Estimates, from a fitted model

Columns: ML-estimated high-frequency dielectric constant; ML-estimated rigidity [GPa]; ML-estimated enthalpy of formation [eV per atom]; ML-estimated Debye temperature θ_D [K]
DyTeFeO₆ 4.22, 71, -2.2, 462
Al₀.₂₈Ga₀.₇₂N 4.78, 119, -1.0, 683
CdIr₂S₄ 9.5, 41.1, -0.53, 262
AlAs₃CO₁₀ 2.82, 27.9, -1.8, 384
Li₅La₂AlNi₂Se₉ 6.7, 24.9, -1.4, 262